Neural-network predictions for materials that may not exist (not first-principles results).

With ML-r2SCAN meta-GGA, we obtain for Na3AsOS3 (space group Cmc21) (remark: without LO-TO splitting) a highest phonon wavenumber at q = 0 (without LO–TO splitting) of 837 cm⁻¹.
Calculations on CsYCr$_{2}$F$_{16}$ (space group P$\bar{1}$, no. 2) with ML-HSE06 hybrid DFT yield an ε$_{inf}$ of 2.43.
With ML-r2SCAN+rVV10, we obtain for the (011) surface of LaPtSn (space group Pnma) a surface energy σ of 1.13 J/m^2.
With an ML model of a learned potential, we obtain for glassy Y$_{19.5}$Si$_{12.4}$Sc$_{5.6}$O$_{62.5}$ a mass density ρ$_{m}$ of 4.17 g cm⁻³.
Calculations on Mg$_{3}$Ta$_{3}$Au$_{4}$ (space group P4/mmm, no. 123) with ML-DFT (PBEsol) yield a B$_{0}$ of 127 GPa.
Calculations on YHf$_{3}$As$_{2}$S$_{4}$ (space group Pmm2, no. 25) with ML-r2SCAN+rVV10, from the Fermi surface yield an average unscreened plasma frequency of 3.17 eV.
With ML-r2SCAN with HSE06's shift, we obtain for glassy Si$_{12}$Zr$_{9.6}$Hf$_{6.5}$Y$_{6.2}$O$_{65.6}$ (remark: a learned potential made the glass; this method failed a lab check) a predicted optical band gap E$_{g}$ from the Tauc plot of 5.59 eV.
With ML-r2SCAN with HSE06 band edges, we obtain for a VNi$_{3}$/AlAs(001) Schottky contact (remark: this method failed a lab check) an electron Schottky barrier of 0.97 eV.
Calculations on a cubic GaP(110)/tetragonal Cu$_{2}$ZnGeSe$_{4}$(001) junction with ML-r2SCAN+rVV10 (remark: this method failed a lab check) yield a work of separation per unit area of 0.49 J/m^2.
With ML-r2SCAN meta-GGA, we obtain for crystalline Hf3VC4 on amorphous HfO2 (remark: a learned potential made the glass; this method failed a lab check) an effective work function (EWF) of 4.30 eV.
Calculations on Hf2CuB2 (space group Cmmm) with ML-r2SCAN meta-GGA yield a shear elastic modulus of 132 GPa.
With ML-r2SCAN meta-GGA, we obtain for Y2Th2O7 (space group Cmc21) an ε$_{inf}$ of 4.22.
With ML-r2SCAN meta-GGA, we obtain for YHfPO (space group C2/m, no. 12) a predicted bandgap of 0.00 eV.
Calculations on rhombohedral B$_{6}$As(10$\bar{1}$1) on monoclinic Li$_{3}$TaO$_{4}$(001) with ML-r2SCAN+rVV10 with HSE06 band edges yield a hole barrier from B$_{6}$As into Li$_{3}$TaO$_{4}$ of 2.29 eV.
With ML-r2SCAN meta-GGA, we obtain for a (1 0 1)-oriented surface of HfTiTe (space group P4/nmm, no. 129) a surface energy σ of 1.09 J/m^2.
With ML-r2SCAN meta-GGA, we obtain for GdYFe2Ni2Ir2 (space group Ibam) a plasma energy of 2.65 eV.